Crystal & Space group & Case & Method & Remark & Result \\
\hline
Hg2CdZnS4 & I-42m & - & ML-r2SCAN+rVV10 & - & Tr(κ$_{L}$)/3 of the isotopically pure material at 300 K (BTE, r2SCAN functional) 0.99 W/(m K) \\
W$_{2}$B/InAs (001) interface & - & - & ML-r2SCAN with HSE06 band edges & this method failed a lab check & Schottky barrier Φ$_{n}$ -0.37 eV \\
Na$_{2}$PuF$_{8}$ & C2/m, no. 12 & - & ML-r2SCAN+rVV10 & - & predicted band gap 1.30 eV \\
ZnHoOF3 & Pmn21 & - & ML-r2SCAN+rVV10 & 4f levels left out & predicted band gap 4.00 eV \\
crystalline Ta$_{3}$V/amorphous ZrO$_{2}$ stack & - & - & ML-r²SCAN & a learned potential made the glass; this method failed a lab check & effective work function 3.68 eV \\
Sr$_{14}$TlAs$_{14}$Pt$_{8}$ & Cm, no. 8 & - & ML-HSE06 & - & predicted band gap 0.00 eV \\
Y$_{2}$BiAs & R-3m, no. 166 & - & ML-r2SCAN+rVV10 & - & shear modulus of elasticity 44.3 GPa \\
RuAl (110) on a LaInO$_{3}$ (100) substrate & - & - & ML-r2SCAN+rVV10 & this method failed a lab check & interface separation energy 2.01 J/m^2 \\
UMoSi$_{2}$ & Pnma, no. 62 & (112) face & ML-r²SCAN & - & γ$_{surf}$ 1.83 J/m^2 \\
strontium hafnium sulfide & Pnma, no. 62 & (100) face & ML-r2SCAN+rVV10 & - & γ$_{surf}$ 0.84 J/m^2 \\
InRuO5 & Cm & Ru and In on each other's sites, charge: 0 & ML-r2SCAN+U & - & formation energy of a close antisite pair 1.09 eV \\
LaOs$_{2}$/Si (111) interface, with Se segregated at the interface & - & - & ML-r2SCAN with HSE06 band edges & this method failed a lab check & Schottky barrier Φ$_{n}$ 0.42 eV \\
MgRuSi & Pnma & (201) surface & ML-r²SCAN & - & γ$_{surf}$ 1.59 J/m^2 \\
Lu$_{5}$In$_{2}$Bi$_{6}$ & Pbam, no. 55 & (010) face & ML-r2SCAN+rVV10 & - & γ$_{surf}$ 0.73 J/m^2 \\
Zn$_{2}$Ir$_{3}$Ta$_{2}$O$_{13}$ & P-1, no. 2 & (100) face & ML-r²SCAN & - & γ$_{surf}$ 1.13 J/m^2 \\
amorphous Sn51W30Ge19 oxide & - & - & ML-r2SCAN+rVV10 & a learned potential made the glass & ΔE$_{f}$ -1.86 eV per atom \\
Sc$_{11}$Zn$_{4}$Al$_{9}$ & Cmmm, no. 65 & - & ML-r²SCAN & - & predicted band gap 0.00 eV \\
melt-quenched amorphous Nb$_{0.63}$Pb$_{0.2}$Lu$_{0.17}$O$_{2.03}$ & - & - & ML-r2SCAN+rVV10 & a learned potential made the glass & mass density ρ$_{m}$ 5.92 g cm⁻³ \\
La$_{3}$AgSiS$_{7}$ & P6$_{3}$, no. 173 & (10-10) face, from the bulk band edges & ML-HSE06 & - & ionisation energy 6.01 eV \\
La$_{3}$Hf$_{2}$Ag$_{9}$Ge$_{6}$Pd$_{7}$ & P-6m2, no. 187 & - & ML-r²SCAN & - & free-carrier plasma frequency 3.04 eV \\
NbP (103) contact to InAs (110), lattice match 2 & - & - & ML-r2SCAN+rVV10 with HSE06 band edges & this method failed a lab check & Schottky barrier Φ$_{n}$ -0.37 eV \\
melt-quenched amorphous Hf$_{0.64}$Al$_{0.32}$Nb$_{0.04}$O$_{1.86}$ & - & - & ML-r²SCAN & a learned potential made the glass & dielectric constant κ (static) 16.4 \\
beryllium silicate & Pnma, no. 62 & - & ML-r2SCAN, quasi-harmonic to first order & - & mean linear thermal expansion coefficient at 300 K from r2SCAN 4.4 10⁻⁶/K \\
chalcopyrite BeSnP$_{2}$ & - & $\mathrm{C_{P}}$ center & ML-HSE06 & further charges may be stable & acceptor ionization energy (1−/0) 0.05 eV \\